Machine-learning estimates, not calculations

## sapphire (Al2O3), interstitial Al atom and the F-on-O substitution side by side
ML-predicted HSE06 results
remark: shallow levels aren't counted
thermodynamic charge transition level (0/-2) from the valence band: 7.73 eV

## monoclinic HfO2 (P21/c), single N interstitial with substitutional Ba on the Hf site as its nearest neighbour
ML-estimated HSE06 results
remark: shallow levels aren't counted
+1/0 thermodynamic level (from VBM): 1.65 eV

## zinc-blende SiGe, complex of P occupying one Ge site and one Na atom in place of a host Si atom at nearest-neighbour separation, an ordered alloy
surrogate HSE06 results
remark: shallow levels aren't counted
energy of the 0/-1 transition above the valence band top: 0.46 eV

## wurtzite gallium mononitride, pair made of interstitial lithium and interstitial vanadium
ML-predicted HSE06 results
remark: shallow levels aren't counted
(+2/+1) CTL above the VBM: 2.41 eV

## 3C-silicon carbide (F-43m, cubic), Ge on the Si site next to vanadium in an interstitial position
estimated HSE06 results
remark: shallow levels aren't counted
transition level above valence band (+3/+2): 0.49 eV

## monoclinic ZrO2, Mg_Zr substitution paired with yttrium at a zirconium site
estimated HSE06 results
remark: shallow levels aren't counted
+1/0 charge-state transition energy above the VBM: 0.62 eV

## wurtzite AlN, Sc_Al substitutional defect as a nearest neighbour of interstitial C
ML-predicted HSE06 results
remark: shallow levels aren't counted
thermodynamic +2/+1 level above the valence band: 1.6 eV

## cubic diamond (C), Ga on C's site next to P on C's site
ML-HSE06 results
remark: shallow levels aren't counted
transition level for +1/0 relative to the VBM: 0.59 eV